Machine-learning estimates for known or invented materials (not calculations).

[ML-r2SCAN] Cs3Ba4TlF14 in Pm-3m, cubic: mean lattice thermal conductivity with one isotope of each element at 300 K by the Boltzmann equation in r2SCAN = 1.2 W/(m K)